Surrogate-model predictions for possibly hypothetical materials.

Bi solute in Co at 600 K by ML-DFT (r2SCAN) => Gibbs energy of GB segregation -1.06 eV
Rh solute in Pd at 500 K by ML-DFT (r2SCAN) => Gibbs energy of GB segregation -0.11 eV
Sb in Ir at 600 K by ML-DFT (r2SCAN) => Gibbs energy of GB segregation -1.05 eV
P solute in Cu at 650 K by ML-DFT (r2SCAN) => Gibbs energy of GB segregation -0.85 eV
Ta solute in Ni at 700 K by ML-DFT (r2SCAN) => Gibbs energy of GB segregation -0.51 eV
O solute in Ni at 500 K by ML-DFT (r2SCAN) => Gibbs energy of GB segregation -1.32 eV
Sc solute in Cu at 650 K by ML-DFT (r2SCAN) => Gibbs energy of GB segregation -0.81 eV
Cr solute in Rh at 900 K by ML-DFT (r2SCAN) => Gibbs energy of GB segregation -0.11 eV
In solute in Ti at 700 K by ML-DFT (r2SCAN) => Gibbs energy of GB segregation -0.23 eV
O in Al at 500 K by ML-DFT (r2SCAN) => Gibbs energy of GB segregation -0.34 eV
Bi solute in Ag at 650 K by ML-DFT (r2SCAN) => Gibbs energy of GB segregation -0.32 eV
O solute in Al at 800 K by ML-DFT (r2SCAN) => Gibbs energy of GB segregation -0.30 eV
Tc solute in Cu at 400 K by ML-DFT (r2SCAN) => Gibbs energy of GB segregation -0.31 eV
Zn solute in W at 700 K by ML-DFT (r2SCAN) => Gibbs energy of GB segregation -0.90 eV
Li solute in Ta at 550 K by ML-DFT (r2SCAN) => Gibbs energy of GB segregation -0.89 eV
K solute in Ta at 850 K by ML-DFT (r2SCAN) => Gibbs energy of GB segregation -1.72 eV
Be in Rh at 550 K by ML-DFT (r2SCAN) => Gibbs energy of GB segregation -0.60 eV
Sn solute in Cu at 700 K by ML-DFT (r2SCAN) => Gibbs energy of GB segregation -0.61 eV
Mg solute in Co at 600 K by ML-DFT (r2SCAN) => Gibbs energy of GB segregation -0.53 eV
Rh solute in Ni at 700 K by ML-DFT (r2SCAN) => Gibbs energy of GB segregation -0.25 eV
Mn solute in Al at 650 K by ML-DFT (r2SCAN) => Gibbs energy of GB segregation -0.09 eV
Sn solute in Ti at 650 K by ML-DFT (r2SCAN) => Gibbs energy of GB segregation -0.23 eV
Sn solute in Mo at 550 K by ML-DFT (r2SCAN) => Gibbs energy of GB segregation -0.93 eV
P in Cu at 550 K by ML-DFT (r2SCAN) => Gibbs energy of GB segregation -0.87 eV
Ba solute in Ru at 700 K by ML-DFT (r2SCAN) => Gibbs energy of GB segregation -1.91 eV
Mn solute in Pd at 700 K by ML-DFT (r2SCAN) => Gibbs energy of GB segregation -0.01 eV
F solute in Al at 400 K by ML-DFT (r2SCAN) => Gibbs energy of GB segregation -0.79 eV
Tc solute in Al at 400 K by ML-DFT (r2SCAN) => Gibbs energy of GB segregation -0.29 eV
Re solute in Cu at 550 K by ML-DFT (r2SCAN) => Gibbs energy of GB segregation -0.26 eV
Y solute in Co at 650 K by ML-DFT (r2SCAN) => Gibbs energy of GB segregation -1.51 eV
Ta solute in Au at 400 K by ML-DFT (r2SCAN) => Gibbs energy of GB segregation -0.19 eV